compound, symmetry, system, method, remark, result
orthorhombic Al2Li3Si6BC9 (130) surface, Pmm2, -, ML-DFT-r2SCAN, -, ionization potential 4.07 eV
Ti2ON2, P1, -, ML-DFT-r2SCAN, -, mean electron mass 0.93 electron masses
orthorhombic Ti4Nb3B2Ru8, Cmmm, -, ML-DFT-r2SCAN, -, estimated band gap 0.00 eV
tetragonal CoFe3, I4/mmm, -, ML-DFT-r2SCAN, -, plasma frequency 6.12 eV
P42/mnm GeO2(110) on P213 ZrOS(110), -, -, ML-r2SCAN+rVV10, this method failed a lab check, work of separation 1.14 J/m²
Cs2HfO4, Ibam, -, ML-DFT-r2SCAN, -, estimated band gap 3.82 eV
Mn, Pm-3n, dilute Bi solute, ML-DFT-r2SCAN, -, heat of solution from its element 1.09 eV
Ir(111) on LaGaO3(120) (orthorhombic perovskite structure), -, -, ML-r2SCAN+rVV10 with HSE06 band edges, -, electron barrier 2.86 eV
monoclinic Rh3Ga5Zn5Nb, C2, -, ML-DFT-r2SCAN, -, estimated band gap 0.00 eV
trigonal CuYP2O6, P-31c, -, ML-r2SCAN+rVV10, -, hole mass 15.0 m_e
C10H19NO6, P1, -, ML-r2SCAN+rVV10, -, shear modulus 7.7 GPa
monoclinic TiGeTe6, C2/m, "neutral V_Ti, Ti-rich conditions", ML-r2SCAN+rVV10, -, defect formation energy 4.25 eV
amorphous Si6C23Sb5Te36S30, -, -, an ML model of a learned potential, -, density 3.90 g/cm³
"V3Sn contact to silicon (100), with Ca segregation", -, -, ML-r2SCAN with HSE06 band edges, this method failed a lab check, electron barrier 0.26 eV
monoclinic Cd2CaSe3 (110) surface, Cc, -, ML-DFT-r2SCAN, -, ionization potential 6.03 eV
Gd2Ni2O5, C2221, -, ML-r2SCAN+U, -, bulk modulus 154 GPa